Surrogate-model predictions

Q: What does ML-r2SCAN+rVV10 give for CaSnO₃(10-14) (R-3) with a La₂O₃(110) (Ia-3) overlayer?
A: The work of interfacial separation is 1.42 J/m^2.

Task: estimate the ML-r2SCAN+rVV10 result for P-3m1 PtSe2(0001) on F-43m SiC(111)B (remark: this method failed a lab check: work of separation).
Answer: work of interfacial separation 0.75 J/m^2

Task: estimate the ML-r2SCAN+rVV10 result for V₃Sb(100) (Pm-3n) with a TaN(100) (Fm-3m) overlayer.
Answer: work of interfacial separation 3.08 J/m^2

Task: estimate the ML-r2SCAN+rVV10 result for AgGaSe₂(110) (I-42d) with an Ag(100) (Fm-3m) overlayer (remark: this method failed a lab check: work of separation).
Answer: work of interfacial separation 1.03 J/m^2

Q: What does ML-r2SCAN+rVV10 give for GeTe(100) (Fm-3m) with a TbPO₄(110) (I4₁/amd) overlayer?
A: The work of interfacial separation is 0.33 J/m^2.

Task: estimate the ML-r2SCAN+rVV10 result for P63/mmc Tm(0001) on Pmmn Ag3Sn(001).
Answer: work of interfacial separation 2.71 J/m^2

Task: estimate the ML-r2SCAN+rVV10 result for Ni₃P(110) (I-4) with an AuSn(0001) (P6₃/mmc) overlayer.
Answer: work of interfacial separation 2.09 J/m^2

Q: What does ML-r2SCAN+rVV10 give for Pd(111)/LaGaO₃(120) (remark: this method failed a lab check: a work of adhesion's change between two substrates)?
A: The work of separation (WoS) is 1.47 J/m^2.

Q: What does ML-r2SCAN+rVV10 give for Cu₂SiSe₃(010) (Cc) with a PbTe(100) (Fm-3m) overlayer?
A: The work of interfacial separation is 0.45 J/m^2.

Q: What does ML-r2SCAN+rVV10 give for I4/mmm Bi2O2Se(103) on R-3m Bi2Te3(0001)?
A: The work of interfacial separation is 0.36 J/m^2.

Task: estimate the ML-r2SCAN+rVV10 result for CrI₃(0001) (R-3) with a RbBr(100) (Fm-3m) overlayer.
Answer: work of interfacial separation 0.17 J/m^2

Q: What does ML-r2SCAN+rVV10 give for Sr₃SnO(100) (Pm-3m) with a Mo₃Ga(111) (Pm-3n) overlayer?
A: The work of interfacial separation is 2.25 J/m^2.

Q: What does ML-r2SCAN+rVV10 give for C2/m NbSb2(20-1) on Fm-3m ScB12(110)?
A: The work of interfacial separation is 1.95 J/m^2.

Q: What does ML-r2SCAN+rVV10 give for Ni₃Ge(100) (Pm-3m) with a Cr₃C₂(001) (Pnma) overlayer?
A: The work of interfacial separation is 5.42 J/m^2.

Task: estimate the ML-r2SCAN+rVV10 result for P63mc GaN(11-20) on P63mc ZnO(10-10).
Answer: work of interfacial separation 1.34 J/m^2

Task: estimate the ML-r2SCAN+rVV10 result for CaMg₂N₂(10-11) (P-3m1) with a TbMg(100) (Pm-3m) overlayer (remark: this method failed a lab check: work of separation).
Answer: work of interfacial separation 1.56 J/m^2